Approximate values: calculated results with some random noise added.

The per-defect segregation energy for a Σ11(332) GB in Mo with interstitial O at site 2, according to approximate r2SCAN (Ansatz, on a learned potential's structure, mesh ang: 32), is about -2.45 eV.
The entry for 4H-SiC(0001) with an AuIn₂ overlayer (remark: this method failed its lab check) records the approximate r2SCAN with HSE06 band edges p-type Schottky barrier as 1.80 eV.
Estimated pairing energy for Se_Si[0] + Se_Si[+1] -> (Se_Si–Se_Si)[+1] (> 0 is attractive) for a selenium–selenium defect pair (Se_Si–Se_Si) in Si (approximate HSE06 hybrid DFT): 2.24 eV.
For a system consisting of helium hopping between interstitial positions in diamond-cubic C (net charge 0), the approximate HSE06 hybrid DFT 3D migration energy barrier E_m is about 2.13 eV.
The value we adopt for the approximate r2SCAN meta-GGA per-defect segregation energy of a (10-12) grain boundary in ruthenium where C occupies void 2 and O replaces the host atom at the compressed site is -1.30 eV.
The approximate r2SCAN meta-GGA prediction for the partitioning energy (bulk Al₀.₂₅Ga₀.₇₅N minus bulk GaN) of Zn substituting for Al or Ga at the Al₀.₂₅Ga₀.₇₅N/GaN(0001) interface (2.85×10¹⁴ per cm²) is 0.2 eV.
The metastable (-3/-4) thermodynamic transition level above the valence band edge obtained with approximate HSE06 hybrid DFT for Mg on Hf's site next to Ta on Hf's site in HfZrO4 (Pc, an ordered alloy) is about 5.63 eV.
Based on approximate r2SCAN with HSE06 band edges, the p-type Schottky barrier for YSb on InGaAs2(110) (remark: this method failed a lab check: a barrier's change between two contacts on one III–V crystal; this method failed a lab check: a barrier's change between two nitrides or other such compounds on Si or Ge) is estimated at about 0.68 eV.
The approximate r2SCAN meta-GGA functional places the (0/-2) thermodynamic transition level above the valence band edge for a germanium–germanium defect pair (Ge_Al–Ge_Al) in sapphire (Al₂O₃) at 5.11 eV.
Turning to F on O's site next to interstitial H in α-quartz SiO2 (P3221), the approximate HSE06 hybrid DFT metastable (-1/-2) thermodynamic transition level below the conduction band edge amounts to 1.73 eV.
For the Se-on-Si substitution with 5 Ti and 4 Si neighbours in the film of the a-Ti₀.₅₀Si₀.₅₀-on-Si contact (site 10, sample 24), the approximate r2SCAN (VASP, relaxed) electron Schottky barrier shift Δφ_Bn is 0.1 eV.
Note that the approximate HSE06 hybrid DFT migration energy barrier along the [0 0 1] direction for diffusion of gallium-site beryllium via gallium vacancies in β-Ga₂O₃ (net charge -4) (remark: The guest and the vacancy have formal charges of one sign, so they may repel, and be kept together only by the definition) is 2.1 eV.
The E_seg (from bulk Ge) obtained with approximate r2SCAN meta-GGA for the Ge/Si(001) heterostructure with an interfacial Ge or Si atom replaced by C (0.84×10¹⁴ per cm²) is -0.37 eV.
